- HfZr2TiO8 (P-1), (010) surface, from the bulk band edges: ML-HSE ionization energy 8.46 eV